## tetragonal Li2GeN2O (space group P4/mbm), (112) face, from the bulk band edges
ML-DFT-HSE06 results
valence band maximum below the vacuum level: 5.42 eV

## scheelite-type SrZnF4, (001) face, from the bulk band edges
ML-DFT-HSE06 results
valence band maximum below the vacuum level: 9.99 eV

## orthorhombic LaS2, (010) face, from the bulk band edges
ML-DFT-HSE06 results
valence band maximum below the vacuum level: 5.92 eV

## monoclinic CuZn2O3 (space group C2/m), (201) face, from the bulk band edges
ML-DFT-HSE06 results
valence band maximum below the vacuum level: 6.07 eV

## monoclinic C13At14Cl2N2Sn (space group P2_1/m), (10-1) face, from the bulk band edges
ML-DFT-HSE06 results
valence band maximum below the vacuum level: 5.41 eV

## orthorhombic RbLuSb2O7 (space group Imma), (110) face, from the bulk band edges
ML-DFT-HSE06 results
valence band maximum below the vacuum level: 6.99 eV

## triclinic Bi4Ir4Se9O3 (space group P-1), (012) face, from the bulk band edges
ML-DFT-HSE06 results
valence band maximum below the vacuum level: 5.08 eV

## SrTiN2 (space group R-3m), (10-17) surface, from the bulk band edges
ML-DFT-HSE06 results
valence band maximum below the vacuum level: 2.57 eV

## MgHgTe2 (space group I-42d), (110) surface, from the bulk band edges
ML-DFT-HSE06 results
valence band maximum below the vacuum level: 5.84 eV

## triclinic SrCaMn2Pd3F15 (space group P-1), (01-3) face, from the bulk band edges
ML-DFT-HSE06 results
valence band maximum below the vacuum level: 7.42 eV

## tetragonal Sr4Bi2O (space group I4/mmm), (105) face, from the bulk band edges
ML-DFT-HSE06 results
valence band maximum below the vacuum level: 2.68 eV

## monoclinic K3AcNp2S6 (space group C2/m), (001) face, from the bulk band edges
ML-r2SCAN+rVV10 results
valence band maximum below the vacuum level: 1.91 eV

## cubic CsBH4 (space group F-43m), (110) face, from the bulk band edges
ML-DFT-r2SCAN results
valence band maximum below the vacuum level: 7.09 eV

## tetragonal La9Y3Ti3BiSe24 (space group I4_1/amd), (100) face, from the bulk band edges
ML-r2SCAN+rVV10 results
valence band maximum below the vacuum level: 4.22 eV

## monoclinic LaY3S6 (space group P2_1/m), (30-1) face, from the bulk band edges
ML-DFT-HSE06 results
valence band maximum below the vacuum level: 6.71 eV

## monoclinic KSn(Se2O4)F (space group P2_1/c), (111) face, from the bulk band edges
ML-r2SCAN+rVV10 results
valence band maximum below the vacuum level: 6.32 eV

## triclinic BaSn2MgSi2O8 (space group P1), (001) face, from the bulk band edges
ML-DFT-r2SCAN results
valence band maximum below the vacuum level: 4.94 eV

## triclinic Ba2VSe4 (space group P-1), (100) face, from the bulk band edges
ML-DFT-HSE06 results
valence band maximum below the vacuum level: 4.84 eV

## trigonal RbRhTeO6 (space group P312), (10-12) face, from the bulk band edges
ML-DFT-HSE06 results
valence band maximum below the vacuum level: 7.07 eV

## orthorhombic SrV3O7 (space group Pnma), (211) face, from the bulk band edges
ML-DFT-HSE06 results
valence band maximum below the vacuum level: 6.64 eV

## CsSb2 (space group Pbam), (010) surface, from the bulk band edges
ML-DFT-HSE06 results
valence band maximum below the vacuum level: 2.78 eV

## rhombohedral AuInN2 (space group R-3m), (01-15) face, from the bulk band edges
ML-DFT-HSE06 results
valence band maximum below the vacuum level: 5.62 eV

## monoclinic AgW3O9F (space group Cc), (42-1) face, from the bulk band edges
ML-DFT-HSE06 results
valence band maximum below the vacuum level: 8.33 eV

## orthorhombic Na4CdP2 (space group I2_12_12_1), (310) face, from the bulk band edges
ML-r2SCAN+rVV10 results
valence band maximum below the vacuum level: 3.03 eV

## monoclinic C14H14O4 (space group P2_1), (100) face, from the bulk band edges
ML-r2SCAN+rVV10 results
valence band maximum below the vacuum level: 5.45 eV

## rhombohedral TlSn2(PO4)3 (space group R-3c), (10-14) face, from the bulk band edges
ML-DFT-HSE06 results
valence band maximum below the vacuum level: 8.26 eV

## Li3LuAt6 (space group C2), (100) surface, from the bulk band edges
ML-DFT-HSE06 results
valence band maximum below the vacuum level: 6.46 eV

## cubic SrSe (space group Fm-3m), (100) face, from the bulk band edges
ML-r2SCAN+rVV10 results
valence band maximum below the vacuum level: 4.82 eV

## MgBeSe2 (space group Pna21), (100) surface, from the bulk band edges
ML-DFT-r2SCAN results
valence band maximum below the vacuum level: 6.33 eV

## rhombohedral Ca12Be2ZnSe15 (space group R3m), (01-18) face, from the bulk band edges
ML-DFT-HSE06 results
valence band maximum below the vacuum level: 5.28 eV

## orthorhombic MgVSiO4 (space group Pnma), (001) face, from the bulk band edges
ML-r2SCAN+U results
valence band maximum below the vacuum level: 3.89 eV

## rhombohedral AgMoF6 (space group R-3), (10-14) face, from the bulk band edges
ML-DFT-r2SCAN results
valence band maximum below the vacuum level: 6.96 eV